formula	space group	case	theory	result
AgLuTe2	I-42d, #122	-	ML-r2SCANh, of the electrons alone, at long wavelengths	birefringence Δn 0.028
Ba4SrHf5O15	R-3m	-	ML-r²SCAN	Eg (r2SCAN, no SOC) 4.30 eV
Ba6ThO8	Fm-3m	-	ML-PBE0	crystallographic density Dx 5.93 g/cm^3
ZrSnO3	R-3, #148	Pd_Zr	ML-r2SCAN+rVV10, against HSE06's band edges	energy separation between the deepest defect level and the nearest band edge 1.05 eV